Learned estimates of DFT results for possibly hypothetical materials (not simulated directly).

With ML-r2SCAN+rVV10, we obtain for RaSr₂Sb₂ (P3̄m1, trigonal) a modulus of elasticity in shear of 12.7 GPa.

Calculations on an I4/mmm BaO₂(001)/Pnma Bi₂S₃(100) junction with ML-r2SCAN+rVV10 (remark: this method failed a lab check) yield a work per unit area to separate the interface into two free surfaces of 0.34 J/m².

With ML-r²SCAN, we obtain for the (010) facet of Zr₃MoN₆ (Cmc2₁, orthorhombic) a surface formation energy of 1.41 J/m².

With ML-RPBE, we obtain for the (201) surface of NaRh2In2 (P4/mbm) an Ead of O using RPBE of 0.42 eV.

With ML-r2SCAN+rVV10, we obtain for a Fm3̄m BaS(100)/Cmce BaSiN₂(010) junction (remark: this method failed a lab check) a work per unit area to separate the interface into two free surfaces of 0.46 J/m².

With ML-r²SCAN, we obtain for AlV₆CrB₆ (C2, monoclinic) an unscreened plasma frequency of 2.55 eV.

Calculations on a pair of K_C and C_K antisite defects in K₂Cu(C₂O₄)₂·4H₂O (P2₁/c, monoclinic) (charge: 0) with ML-r2SCAN+U yield an energy cost of swapping two nearby atoms of 3.70 eV.

With ML-PBE0, we obtain for SrHfSi₂O₇ (P2₁/c, monoclinic) a formation enthalpy of -3.27 eV atom⁻¹.